KN3O4 (space group P2_1/c), temp. 300 K by ML-r2SCAN => median heat-carrier lifetime 2.20 ps
CdBeTe2 (space group I-42d), at 300 K by ML-r²SCAN+rVV10 => median heat-carrier lifetime 78 ps
CoF6NiSr (space group P-3m1), temp. 300 K by ML-r²SCAN+U => median heat-carrier lifetime 6.0 ps
Be2GeO4 (space group Pbcn), at 300 K by ML-r2SCAN => median heat-carrier lifetime 17.9 ps
N2S5Zr4 (space group I4cm), temp. 300 K by ML-r2SCAN => median heat-carrier lifetime 14.1 ps
GaHf2Pd2Sb (space group I-42d), temp. 300 K by ML-r2SCAN => median heat-carrier lifetime 29.2 ps
Mg4O7Te (space group F-43m), temp. 300 K by ML-r2SCAN => median heat-carrier lifetime 14.1 ps
AlGaO4Sr (space group Imma), temp. 300 K by ML-r2SCAN => median heat-carrier lifetime 5.0 ps
H6MnN2O6P2 (space group P-1), temp. 300 K by ML-r²SCAN+rVV10 => median heat-carrier lifetime 4.4 ps
FeO4Sc2 (space group I4_1/amd), temp. 300 K by ML-r²SCAN+U => median heat-carrier lifetime 16.4 ps
AlIn3P4 (space group P-43m), temp. 300 K by ML-r2SCAN => median heat-carrier lifetime 178 ps
Co2NiO4Re (space group Cm), temp. 300 K by ML-r²SCAN+U => median heat-carrier lifetime 15.1 ps
Be2CaN2 (space group P-3m1), temp. 300 K by ML-r2SCAN => median heat-carrier lifetime 6.4 ps
Ac2F2SeTe (space group P4mm), temp. 300 K by ML-r2SCAN => median heat-carrier lifetime 10.1 ps
GdPaO4 (space group C2/c), at 300 K by ML-r2SCAN => median heat-carrier lifetime 9.6 ps
CsF6NaPb (space group P312), temp. 300 K by ML-r2SCAN => median heat-carrier lifetime 4.11 ps
KMoO6Te (space group P-31c), temp. 300 K by ML-r²SCAN+U => median heat-carrier lifetime 5.3 ps
AlMgScSe4 (space group Pnma), temp. 300 K by ML-r2SCAN => median heat-carrier lifetime 15.8 ps
ClSeY (space group Pnma), temp. 300 K by ML-r²SCAN+rVV10 => median heat-carrier lifetime 9.3 ps
Ni2O4Si (space group Pnma), temp. 300 K by ML-r²SCAN+U => median heat-carrier lifetime 13.4 ps
Ag2FeSiTe4 (space group Pmn2_1), temp. 300 K by ML-r²SCAN+rVV10 => median heat-carrier lifetime 23.6 ps
MgSe6Sr5 (space group C2/m), temp. 300 K by ML-r²SCAN+rVV10 => median heat-carrier lifetime 9.2 ps
O3RaSi (space group P2_1/m), temp. 300 K by ML-r2SCAN => median heat-carrier lifetime 5.4 ps
Cr2Fe3O12SbTe (space group P2_1/c), temp. 300 K by ML-r²SCAN+U => median heat-carrier lifetime 14.3 ps